Estimates, from a fitted model

# ML-estimated fundamental gap [electron volts]; ML-estimated formation enthalpy per atom [eV/atom]; ML-estimated Debye temperature [K]; ML-estimated compression modulus [GPa]; ML-estimated T_m [K]
RbSnAgS$_{3}$ = 2.19, -0.73, 176, 23.0, 920
CuFe$_{0.97}$Mn$_{0.03}$O$_{2}$ = 1.30, -1.34, 423, 151, 1600
Ba$_{0.9}$Sr$_{0.1}$O = 4.16, -2.87, 288, 75, 2100
Gd$_{3}$Co$_{5}$O$_{12}$ (Ia$\bar{3}$d) = 1.89, -2.32, 493, 181, 2000
ZnGe$_{1.8}$Sn$_{0.2}$O$_{5}$ = 4.44, -1.94, 472, 135, 1500
Cu2AsN3 (P63mc) = 1.84, 0.27, 474, 145, 1100
Nd$_{2}$W$_{4}$MoO$_{14}$ = 1.39, -2.56, 372, 136, 1700
Ca$_{4}$CdB$_{3}$FO$_{9}$ = 5.34, -3.01, 465, 97, 1700
Cd$_{0.78}$Bi$_{0.22}$O = 1.96, -1.23, 283, 113, 1400
RuSBr (Pmmn) = 1.06, -0.55, 211, 32.1, 1000
Pb$_{0.95}$Sn$_{0.05}$O = 2.26, -1.16, 168, 27.3, 1000
HgBr$_{0.05}$Cl$_{0.95}$ = 3.34, -0.68, 117, 18.2, 520
Nd$_{2}$Ga$_{2}$Si$_{2}$Ag$_{2}$S$_{11}$ = 2.75, -1.21, 288, 60, 1300
Cu0.15Zn0.85O (P63mc) = 2.90, -1.67, 398, 138, 1900
Bi$_{2}$S$_{0.03}$Se$_{2.97}$ = 0.35, -0.28, 178, 40.2, 970
Rb$_{2}$ZnGe$_{3}$Te$_{8}$ = 1.08, -0.46, 144, 16.8, 800
Na0.92Ag0.08ErS2O8 = 5.64, -2.27, 370, 55, 1100
HgAl$_{0.3}$Cr$_{1.7}$Se$_{4}$ = 0.75, -0.63, 201, 75, 1300
CuGa$_{0.46}$In$_{0.54}$Se$_{2}$ = 1.26, -0.55, 239, 60, 1200
BaCeS$_{3}$ = 2.16, -2.29, 248, 55, 1800
SbSCl$_{0.9}$I$_{0.1}$ = 2.15, -0.57, 179, 23.4, 650
Na2CdGe3Se8 = 2.33, -0.62, 175, 23.3, 810
Pb₂SnRe₀.₂₅Sb₀.₇₅O₆.₅ = 3.03, -1.58, 283, 90, 1400
Dy$_{3}$Al$_{0.5}$Ge$_{0.6}$Si$_{0.4}$S$_{7}$ = 2.58, -1.80, 305, 74, 1500
CsSc(SO$_{3}$)$_{2}$ = 5.46, -2.23, 301, 31.5, 1100
CuSmS$_{3}$ = 1.45, -1.32, 293, 75, 1300
NaNb$_{2}$AsS$_{10}$ = 1.75, -0.70, 241, 24.1, 900
Sr$_{3}$CoIr$_{2}$O$_{9}$ = 0.50, -1.98, 326, 160, 1600
Ge$_{0.32}$Pb$_{0.68}$Se = 0.37, -0.43, 174, 47.0, 1100
LiAlO$_{14}$ = 2.79, -0.53, 349, 18.3, 410
Na$_{0.04}$GdAg$_{0.96}$Te$_{2}$ = 1.14, -1.05, 179, 44.3, 1400
CsMgF$_{3}$ (P6$_{3}$/mmc) = 10.39, -3.55, 299, 38.3, 1100